These calculated values have been blurred a little, so none is exact.

Approximate r2SCAN with hybrid band edges predicts the conduction band discontinuity (insulator relative to the semiconductor) for the Ge/amorphous La0.8Y0.2O1.5 interface (remark: a learned potential made the glass; this method failed its lab check) to be 3.00 eV.
Estimated binding energy for C(O)^2- + Ge(Al)^- -> (C(O)-Ge(Al))^3- (positive means attraction) for a Ge-on-Al substitution next to a C-on-O substitution in sapphire (Al2O3) (remark: C_O–Ge_Al(-3) has rearranged away from the named sites) (approximate HSE06): 0.80 eV.
Evaluating the minimum computed energy of the pair at 3.52 Å relative to the pair at its shortest separation (total charge -1) for a Sr-on-Hf substitution next to a F-on-O substitution in o-HfO2 (Pca2_1, no. 29) with approximate r²SCAN gives about 0.7 eV.
Note that the approximate HSE06+SOC E_seg (bulk → site) for Ga substituting for Ge in plane 1 at the interface of amorphous Ti0.50(Si,Ge)0.50 on Si0.5Ge0.5 (site 4, with 3 Ti, 2 Ge and 1 Si neighbors, sample 9) is about -0.7 eV.
For a Mg-on-Ga substitution next to a Cd-on-Ga substitution in wurtzite GaN, we find the approximate r²SCAN acceptor ionization energy (-/0) to be about 0.26 eV.
In the case of a S-on-As substitution next to a Be-on-Ga substitution in cubic AsGa, the binding energy for neutral defects (positive means attraction) from approximate HSE06 is about 1.23 eV.
